Values estimated by a neural network for known or invented materials (not simulated directly):

compound & space group & functional & remark & result \\
\hline
Ca$_{2}$Ni$_{3}$Sb & R$\bar{3}$m & ML-r²SCAN & - & bulk modulus 89 GPa \\
glassy lead-tin-phosphorus (39 at.% Pb, 23 at.% Sn and 38 at.% P) & - & ML-r²SCAN & a learned potential made the glass; the modulus is about 15% above a fully relaxed glass's & Young's modulus of elasticity 35 GPa \\